To the reader: each result here is what a machine-learned model estimates the named functional would give, not a calculation or measurement. Some random noise has been added.

In the surrogate HSE06 description of the vacancy-dopant cluster BiAs3V in Ge, the overall cluster binding energy (all species neutral, positive when more stable than the fully separated parts) is about 6.4 eV.
Density functional theory with surrogate HSE06 puts the neutral-pair binding energy for substitutional Be on the Si site with a vacant Ge site as its nearest neighbour in SiGe at 0.87 eV.
The value we adopt for the surrogate r2SCAN segregation energy per atom (most stable interface position minus a position inside the semiconductor) of the BaGe/Si(111) heterointerface hosting a single Be atom replacing Si (remark: an idealized interface) is -1.5 eV.
System: a defect pair in Si with the Li interstitial next to In on a host lattice site; functional: surrogate HSE06; binding energy (cost of moving the two defects far apart, all species neutral): about 1.51 eV.
Turning to the C interstitial held at a monovacancy with three Ga substituted in its first shell in silicon, the surrogate HSE06 attachment energy (one extra neutral interstitial joining a neutral cluster, positive if bound) amounts to about 4.35 eV.
The surrogate r2SCAN value of the relaxed work of separation (impurity left on the energetically preferred surface) for Mo-ended CuAl2-type Mo2B(001) coated with TiN(001), with Ti at a coverage of 0.12 ML at the boundary (remark: not checked against measurements) is 2.00 J/m2.
We report the surrogate r2SCAN best-site segregation energy (interface minus semiconductor interior) for a substitutional Sb atom at the plane of contact between HfGe2 and Si(001) (remark: an idealized interface) as -0.65 eV.
Next is the Na_i defect sitting between the Sc3Si5 (AlB2 type with ordered vacancies) film and the Ge(001) surface (remark: an idealized interface), where surrogate r2SCAN puts the best-site segregation energy at -1.7 eV.
Surrogate r2SCAN predicts the interfacial segregation energy (energy at the preferred interface site, taking the semiconductor interior as zero) for interstitial Ti at the interface of amorphous Hf0.7Al0.3O1.59N0.18 on SiGe(001) (remark: an idealized interface; a learned potential made the glass) to be -0.5 eV.
